Estimated by a model fitted to DFT

With ML-r2SCAN+rVV10, we obtain for HgIn(01-12) grown on Nb3Au(100) a work of interfacial separation of 2.5 J/m2.

Calculations on tin(100)/N-terminated ε-Fe2N-structured ditantalum nitride (11−21) with ML-r2SCAN+rVV10 (remark: this method has passed no lab check, and failed one on pairs that react) yield a work of separation (WoS) of 1.1 J/m2.

Calculations on Pm-3m PrCd(100) on Im-3m Ir3Ge7(100) with ML-r2SCAN+rVV10 yield a work of interfacial separation of 3 J/m2.

With ML-r2SCAN+rVV10, we obtain for indium phosphide (100) grown on lithium hydride (100) a work of interfacial separation of 0.6 J/m2.

With ML-r2SCAN+rVV10, we obtain for thorium(100) grown on SrSn(010) a work of interfacial separation of 1.1 J/m2.

Calculations on tungsten carbide (10-11) grown on YPt3(111) with ML-r2SCAN+rVV10 yield a work of interfacial separation of 3.8 J/m2.

Calculations on ZrRu(111) grown on cobalt distannide (110) with ML-r2SCAN+rVV10 yield a work of interfacial separation of 3.5 J/m2.

With ML-r2SCAN+rVV10, we obtain for Nb3Pt(110) grown on TmTl(110) a work of interfacial separation of 3.3 J/m2.